Estimates from a network trained on simulations for real and hypothetical materials.

[ML-DFT-r2SCAN] Ba₃YGe₁₂Bi₃Mo₂O₃₉ in P2₁, No. 4: bulk elastic modulus = 61 GPa
[ML-DFT-HSE06] AlIrO₄ in I4₁md, No. 109: predicted E_g = 0.95 eV
[ML-r2SCAN+rVV10 with HSE06 band edges] CuPd (110) on diamond-type C (001): Schottky barrier height for electrons = 4.47 eV
[ML-r2SCAN+rVV10] C₄H₁₄CuI₂N₂O₅S in P2₁, No. 4: valence-band hole effective mass = 7.4 m₀
[ML-r2SCAN+U] barium nickel tungstate(201̄) surface in C2/m, No. 12: γ_surf = 1.03 J/m2
[ML-DFT-r2SCAN] Zr2OsZn in Fm-3m: predicted E_g = 0.00 eV
[ML-DFT-r2SCAN] BaCa₂Hf₂H₁₄ in I4/mmm, No. 139: ε(0) = 11.9
[ML-r2SCAN+rVV10] Al₂O₃-SiO₂-Ta₂O₅ glass (29.1 mol% Al₂O₃ and 20.1 mol% Ta₂O₅, balance SiO₂) (remark: a learned potential made the glass): density = 4.19 g cm⁻³